Estimates for ideal, clean interfaces

Hf(0001) on Bi2O3(010) (bismite structure)
functional: ML-r2SCAN+rVV10
remark: this method failed a lab check: a work of adhesion's change between two substrates
work of separation: 2.77 J/m^2

tetragonal NbAs(101) on rhombohedral GeTe(11-20)
functional: ML-r2SCAN+rVV10
remark: this method failed a lab check: work of separation
work of separation: 1.42 J/m^2

cubic PtIn2(110) on orthorhombic TiGe2(001)
functional: ML-r2SCAN+rVV10
work of separation: 2.08 J/m^2

orthorhombic ZrSi2(021) on hexagonal CdSe(10-10)
functional: ML-r2SCAN+rVV10
remark: this method failed a lab check: work of separation
work of separation: 0.77 J/m^2

Pt(111) on ThO2(110) (fluorite structure)
functional: ML-r2SCAN+rVV10
remark: this method failed a lab check: a work of adhesion's change between two substrates
work of separation: 1.33 J/m^2

cubic Nb3Ge(111) on hexagonal NbSe2(0001)
functional: ML-r2SCAN+rVV10
work of separation: 2.48 J/m^2

orthorhombic CoGe2(110) on cubic Ti3AlC(110)
functional: ML-r2SCAN+rVV10
work of separation: 4.71 J/m^2

tetragonal Ta2Si(112) on monoclinic TiS3(001)
functional: ML-r2SCAN+rVV10
remark: this method failed a lab check: work of separation
work of separation: 3.34 J/m^2

cubic Ni3Si(111) on tetragonal PbBrF(001)
functional: ML-r2SCAN+rVV10
remark: this method failed a lab check: work of separation
work of separation: 0.64 J/m^2

Re(0001) on a PbF2(111) substrate
functional: ML-r2SCAN+rVV10
remark: this method failed a lab check: a work of adhesion's change between two substrates
work of separation: 0.93 J/m^2

C2/m Ni3Sn4(20-1) on I4/mcm Ir3Si(110)
functional: ML-r2SCAN+rVV10
work of separation: 3.85 J/m^2

hexagonal NbN(10-10) on hexagonal Cd(0001)
functional: ML-r2SCAN+rVV10
work of separation: 1.04 J/m^2

hexagonal Ti2GaN(0001) on rhombohedral Al4C3(0001)
functional: ML-r2SCAN+rVV10
remark: this method failed a lab check: work of separation
work of separation: 2.49 J/m^2

tetragonal HfGeO4(001) on cubic ZrO2(110)
functional: ML-r2SCAN+rVV10
work of separation: 2.65 J/m^2

tetragonal AgInSe2(110) on rhombohedral IrF3(10-14)
functional: ML-r2SCAN+rVV10
work of separation: 1.9 J/m^2

cubic TmIn3(100) on orthorhombic TiSi(210)
functional: ML-r2SCAN+rVV10
work of separation: 2.03 J/m^2

Pbcn W2C(111) on Pna21 ZnGeN2(100)
functional: ML-r2SCAN+rVV10
remark: this method failed a lab check: work of separation
work of separation: 2.95 J/m^2

Al(111) on a Ti2N(111) substrate
functional: ML-r2SCAN+rVV10
remark: this method has passed no lab check, and failed one on pairs that react
work of separation: 2.43 J/m^2

I4/mcm CoSn2(100) on Fm-3m Cs2PtCl6(111)
functional: ML-r2SCAN+rVV10
remark: this method failed a lab check: work of separation
work of separation: 0.32 J/m^2

cubic PrB6(111) on rhombohedral SmSI(0001)
functional: ML-r2SCAN+rVV10
remark: this method failed a lab check: work of separation
work of separation: 0.29 J/m^2

cubic FeCo(110) on hexagonal InN(11-20)
functional: ML-r2SCAN+rVV10
remark: this method failed a lab check: work of separation
work of separation: 3.19 J/m^2

cubic BaMoO3(100) on cubic Pt(110)
functional: ML-r2SCAN+rVV10
work of separation: 2.6 J/m^2

hexagonal Ru(0001) on rhombohedral Sb2Te3(0001)
functional: ML-r2SCAN+rVV10
remark: this method failed a lab check: work of separation
work of separation: 1.99 J/m^2

I-42d CuAlSe2(101) on C2/m SrBi2O4(100)
functional: ML-r2SCAN+rVV10
work of separation: 0.51 J/m^2